orthorhombic CaLuF<sub>5</sub> (P2<sub>1</sub>2<sub>1</sub>2<sub>1</sub>) by ML-DFT (r2SCAN) -> effective mass of electrons 0.59 m0
orthorhombic CsK<sub>2</sub>Ba<sub>3</sub>As<sub>3</sub> (Pnma) by ML-r2SCAN+rVV10 -> effective mass of electrons 0.32 m0
tetragonal Ac<sub>2</sub>La<sub>2</sub>MgZnPo<sub>2</sub>O<sub>12</sub> (P4/nmm) by ML-DFT (r2SCAN) -> effective mass of electrons 0.54 m0
MgTiPd2Sb2 (I-42d) by ML-DFT (r2SCAN) -> effective mass of electrons 1.24 m0
Mg2WZrO6 (P1) by ML-r2SCAN+U -> effective mass of electrons 4.3 m0
monoclinic AgMgZnF<sub>5</sub> (C2/c) by ML-DFT (r2SCAN) -> effective mass of electrons 0.53 m0
tetragonal FrCu<sub>3</sub>As<sub>4</sub>S<sub>5</sub> (I4<sub>1</sub>/a) by ML-r2SCAN+rVV10 -> effective mass of electrons 0.90 m0
monoclinic magnesium phosphide (Cm) by ML-r2SCAN+rVV10 -> effective mass of electrons 0.40 m0
Be2TiO4 (Pmm2) by ML-DFT (r2SCAN) -> effective mass of electrons 1.87 m0
rhombohedral Y<sub>3</sub>Ag<sub>3</sub>SnS<sub>8</sub> (R-3m) by ML-r2SCAN+rVV10 -> effective mass of electrons 0.36 m0
B10H8MnN14 (P-1) by ML-r2SCAN+rVV10 -> effective mass of electrons 5.3 m0
monoclinic C<sub>14</sub>H<sub>12</sub>BF<sub>2</sub>BrO<sub>2</sub> (Cc) by ML-r2SCAN+rVV10 -> effective mass of electrons 5.9 m0
monoclinic LiTl<sub>2</sub>CdBr<sub>5</sub> (P2<sub>1</sub>/m) by ML-r2SCAN+rVV10 -> effective mass of electrons 0.63 m0
triclinic C<sub>30</sub>H<sub>24</sub>Cl<sub>2</sub>CuN<sub>4</sub>O<sub>2</sub> (P-1) by ML-r2SCAN+rVV10 -> effective mass of electrons 17.9 m0
monoclinic Ba<sub>3</sub>Mn<sub>11</sub>Si<sub>4</sub>O<sub>10</sub>F<sub>13</sub> (P2<sub>1</sub>) by ML-r2SCAN+U -> effective mass of electrons 0.95 m0
triclinic C<sub>12</sub>H<sub>11</sub>CdI<sub>2</sub>N<sub>5</sub>O<sub>3</sub> (P-1) by ML-r2SCAN+rVV10 -> effective mass of electrons 7.1 m0